Estimates, from a fitted model

# ML-estimated Debye temperature θ_D [kelvin]; ML-estimated formation enthalpy [eV atom⁻¹]
CaRh3P2, 376 -0.96
CsCdAs, 169 -0.50
EuCo0.47Ni1.53As2, 226 -0.76
SrPt4Sb12, 201 -0.48
NbErSi, 316 -0.69
Ho3VB7, 637 -0.72
BaCu4Ge2Se3S4, 261 -0.68
LaSn2Ni2, 250 -0.59